{"formula": "(11-1) Ba6PN surface", "sg": "C2/m, monoclinic", "xc": "ML-r2SCAN+rVV10", "surface energy γ [J/m2]": 0.33}
{"formula": "amorphous Al0.9Zr0.1O0.94N0.4 on GaN", "xc": "ML-r2SCAN with hybrid band edges", "remark": "a learned potential made the glass; this method failed a lab check", "electron tunneling barrier [eV]": 1.90}
{"formula": "(10-16) Sc3SiN2 surface", "sg": "P6_3/mmc, hexagonal", "xc": "ML-RPBE", "RPBE adsorption energy of H [eV]": -0.78}
{"formula": "BaSnO3–LaScO3 heterointerface grown on BiScO3(001)", "xc": "an ML model of a dielectric-dependent hybrid + spin-orbit coupling", "remark": "this method failed a lab check", "valence band step from the second layer to the first layer [eV]": -0.64}
{"formula": "amorphous Ge30As13S57", "xc": "ML-r2SCAN with HSE06's shift", "remark": "a learned potential made the glass; this method failed a lab check", "estimated Tauc band gap [eV]": 1.88}
{"formula": "KNaTlBi", "sg": "P4/nmm, tetragonal", "xc": "ML-r²SCAN", "isotropic average of the lattice thermal conductivity tensor at room temperature without isotopic disorder (phonon Boltzmann equation, r2SCAN meta-GGA) [W/m·K]": 0.50}
{"formula": "amorphous Hf–Sc–Al–O–N (17 at.% Hf, 15.8 at.% Sc, 7.7 at.% Al, 40.5 at.% O and 19.1 at.% N)", "xc": "ML-r2SCAN+rVV10", "remark": "a learned potential made the glass", "density (d) [g/cm3]": 6.59}
{"formula": "magnesium selenide", "sg": "R3m, rhombohedral", "xc": "ML-r²SCAN", "electron band mass [m0]": 0.222}
{"formula": "(310) Ta3Au surface", "sg": "Pm-3n, cubic", "xc": "ML-DFT-LDA", "E_vac − EF [eV]": 4.49}
{"formula": "MgRu2Si2", "sg": "I4/mmm", "xc": "ML-r²SCAN", "electrical resistivity at 300 K [μΩ·cm]": 20.7}
{"formula": "1L-GaS contacted by Ti (0001)", "xc": "ML-r2SCAN+rVV10 with HSE06 band edges", "remark": "this method failed a lab check", "n-type Schottky barrier height [eV]": 1.72}
{"formula": "yttrium scandate", "sg": "P6_3cm, hexagonal", "case": "La(Y) center, Δμ at the growth limit of lowest defect ΔHf", "xc": "ML-r2SCAN with HSE06 band edges", "remark": "further charges may be stable", "formation energy with the Fermi level at midgap [eV]": 0.49}
{"formula": "La3Y2Sc3Se3S9", "sg": "P2_1/c, monoclinic", "xc": "ML-r²SCAN", "E_f [eV per atom]": -2.34}
{"formula": "GaSb–Zn0.3125Hg0.6875Te heterointerface grown on GaSb(001)", "xc": "ML-HSE06 + spin-orbit coupling", "remark": "this method failed a lab check", "valence band step from the second layer to the first layer [eV]": 0.12}
{"formula": "amorphous InGeSe (atomic ratio In:Ge:Se = 27:18:55)", "xc": "ML-r2SCAN+rVV10", "remark": "a learned potential made the glass", "Young's modulus [GPa]": 32.1}
{"formula": "hexagonal MoN (11-20) grown on orthorhombic BaPd (010)", "xc": "ML-r2SCAN+rVV10", "remark": "this method failed a lab check", "work of separation (WoS) [J/m2]": 1.70}
{"formula": "CaNi4Ge", "sg": "Cmmm", "xc": "ML-r²SCAN", "shear modulus of elasticity [GPa]": 67}
{"formula": "hexagonal WSe2 (0001) on cubic AlAs (100)", "xc": "ML-r2SCAN+rVV10 with HSE06 band edges", "valence band step from the substrate to the film [eV]": -0.19}
{"formula": "MgZrCoIn", "sg": "F-43m, cubic", "xc": "ML-r²SCAN", "plasma frequency ωp [eV]": 1.39}
{"formula": "Ba3W2O9", "sg": "R-3c, rhombohedral", "case": "La(Ba) center", "xc": "ML-HSE", "remark": "further charges may be stable", "(1+/0) donor level above the valence band [eV]": 4.06}
{"formula": "Hf2Nb", "sg": "Fd-3m, cubic", "xc": "ML-r²SCAN", "estimated E_gap [eV]": 0.00}
{"formula": "Ba3Ca9Sn4O4", "sg": "P-6c2", "case": "(10-11) surface", "xc": "ML-r2SCAN+rVV10", "surface energy γ [J/m2]": 0.87}
{"formula": "amorphous Ta–Ti–Te–Bi–O (12.7 at.% Ta, 10.2 at.% Ti, 5.1 at.% Te, 3.8 at.% Bi and 68.2 at.% O)", "xc": "ML-r2SCAN+rVV10", "remark": "a learned potential made the glass", "density (d) [g/cm3]": 6.44}
{"formula": "Cu6Mn9O20", "sg": "Cm, monoclinic", "xc": "ML-r2SCAN+U", "shear modulus of elasticity [GPa]": 56}